At the ML-HSE06 level, Li2SnGeBr6 [R3] shows an estimated energy gap of 3.7 eV.

According to ML-HSE06, Li4Ni5O10 [P-1] has an estimated energy gap of 2.0 eV.

At the ML-HSE06 level, MnW17Se36 [Amm2] shows an estimated energy gap of 0.1 eV.

At the ML-HSE06 level, Mg3Zn16CdTe16S4 [P1] shows an estimated energy gap of 2.3 eV.

According to ML-evGW0, La3BiBr2O9 [C2] has an estimated energy gap of 4.4 eV.

According to ML-DD-r²SCANH with spin-orbit coupling, SrBiNpO6 [Fdd2] has an estimated energy gap of 3.0 eV.

At the ML-DD-RSH-CAM with spin-orbit coupling level, Rb2Ba5Mg3H18 [R-3m] shows an estimated energy gap of 4.2 eV.

At the ML-HSE06 level, GaAsS4 [I-4] shows an estimated energy gap of 2.8 eV.